1. ordered NaIn₀.₅Ga₀.₅Sn₂ in P2₁, temperature: 300: ML-r2SCAN mean lattice thermal conductivity with one isotope of each element at 300 K by the Boltzmann equation in r2SCAN 1.01 W/(m K)
2. Pnma Cd2GeAs4(100) on P3121 AlPO4(0001): ML-r2SCAN+rVV10 (remark: this method failed a lab check) work of separation 0.96 J/m²
3. orthorhombic AgInS₂, Agᵢ, under the most favorable growth conditions for the defect: ML-r2SCAN with HSE06 band edges (remark: further charges may be stable) formation energy with Fermi level in mid gap 0.55 eV
4. AgAs₂In₃Te₂ in P-4m2, Ag vacancy hopping, ion charge: 1, path: the easiest: ML-HSE06 on a learned potential's paths migration barrier 0.84 eV
5. KCd3Cl7·4H2O in P21/m: ML-r2SCAN+rVV10 hole mass 3.8 m_e
6. non-crystalline In₃₄Ge₃₁Te₂₆Se₉ (at.%): ML-r2SCAN+rVV10 (remark: a learned potential made the glass) density 5.83 g/cm³
7. Be₃GeN₅P in Pna2₁, F_P: ML-r2SCAN with HSE06 band edges (remark: further charges may be stable) transition level above valence band (+1/0) 1.95 eV
8. RbIO₃ (11-20) grown on B₆O (0001): ML-r2SCAN+rVV10 with HSE06 band edges valence offset (film less substrate) -0.12 eV